SrMn2NP (space group I4mm) was studied in ML-r2SCAN shifted to the HSE06 gap, where its coefficient of direct absorption for 589 nm light equals 21 per μm. Cd$_3$BeSe (space group Cmcm) was studied in ML-r2SCAN, where its Poisson's ratio ν equals 0.33. Within ML-r2SCAN+U, Al3FeMo2O12 (space group C2/c) is found to have a μ_0M_s of 0.00 T. Within ML-PBEsol, In$_2$Fe (space group Fm-3m) is found to have a modulus of elasticity of 88 GPa. Mn3Zn3CoNi2F18 (space group P-4b2) was studied in ML-r2SCAN, where its elastic stiffness C66 equals 44 GPa. Within ML-r2SCAN, Sc$_3$RuIr$_3$Si$_2$ (space group P-62m) is found to have a smallest principal Drude plasma energy ħω_p of 1.5 eV. Sr$_2$GdSbO$_6$ (space group P2$_1$/c) was studied in ML-r2SCAN, where its energy difference between the first and second conduction bands equals 0.1 eV. Zn$_3$Ta$_6$O$_{11}$ (space group P-3m1) was studied in ML-r2SCAN, where its mean LO phonon frequency ω$_{LO}$ equals 61 meV. CuAg$_3$Se$_8$F$_4$ (space group Cc) was studied in ML-optB86b-vdW, where its magnetic moment equals 0.00 μ_B/atom. AlH$_2$SI$_3$ (space group P2$_1$/m) was studied in ML-r2SCAN+rVV10 shifted to the HSE06 gap, where its zero-frequency electronic refractive index equals 1.9. Within ML-r2SCAN, AlSi$_3$C$_3$N (space group Pm) is found to have a ∂E$_g$/∂p of 1 meV/GPa. Co$_3$S$_8$ (space group R-3) was studied in ML-r2SCAN, where its maximum local magnetic moment equals 0.6 μ_B.